Machine-learning estimates, not calculations

At the surrogate r2SCAN+rVV10 level, a TiAl(101) coating on polar orthorhombic hafnia-type HfO2(100) (remark: this method failed a lab check: a work of adhesion's change between two substrates) shows a work of separation (WoS) of 1.86 J m-2.
According to surrogate r2SCAN+rVV10, hexagonal NdGa2(10-11)/cubic Ir(111) has a work of interfacial separation of 3.96 J m-2.
According to surrogate r2SCAN+rVV10, a Be(0001) coating on PdCoO2(01−11) (remark: this method has passed no lab check, and failed one on pairs that react) has a work of separation (WoS) of 3.52 J m-2.
At the surrogate r2SCAN+rVV10 level, tetragonal TaMoN(001)/Cu3Au-type HfIr3(111) shows a work of interfacial separation of 2.87 J m-2.
According to surrogate r2SCAN+rVV10, tetragonal Nb5Ge3(110)/ζ-Fe2N-type W2C(010) has a work of interfacial separation of 5.1 J m-2.
At the surrogate r2SCAN+rVV10 level, 3C-Ag(111)/hexagonal CuS(0001) shows a work of interfacial separation of 1.32 J m-2.
At the surrogate r2SCAN+rVV10 level, full-Heusler Co2FeAl(110)/B2 TbZn(110) shows a work of interfacial separation of 3.2 J m-2.
At the surrogate r2SCAN+rVV10 level, Cmcm ScGe2(010) on C2/m NbTe2(20-1) shows a work of interfacial separation of 1.38 J m-2.
At the surrogate r2SCAN+rVV10 level, hexagonal Nb3S4(11-20)/hexagonal CdS(10-10) (remark: this method failed a lab check: work of separation) shows a work of interfacial separation of 0.7 J m-2.
At the surrogate r2SCAN+rVV10 level, tetragonal ZnGeAs2(100)/tetragonal BaCu2O2(001) shows a work of interfacial separation of 1.46 J m-2.
According to surrogate r2SCAN+rVV10, an Ir(001) coating on NaCl(001) (remark: this method failed a lab check: a work of adhesion's change between two substrates) has a work of separation (WoS) of 0.55 J m-2.
According to surrogate r2SCAN+rVV10, orthorhombic CoAsS(010)/tetragonal SnF4(001) has a work of interfacial separation of 0.64 J m-2.
At the surrogate r2SCAN+rVV10 level, bct In(101)/orthorhombic MoGe2(001) shows a work of interfacial separation of 2.21 J m-2.
At the surrogate r2SCAN+rVV10 level, Fd-3m LiGa(111) on P6/mmm LaCu2(10-10) shows a work of interfacial separation of 1.84 J m-2.
According to surrogate r2SCAN+rVV10, Pm-3m ZrIr3(111) on Pm-3m ThTe(111) has a work of interfacial separation of 3.92 J m-2.
At the surrogate r2SCAN+rVV10 level, an AgMg(110) coating on B2O3(01−11) (remark: this method failed a lab check: a work of adhesion's change between two substrates) shows a work of separation (WoS) of 0.46 J m-2.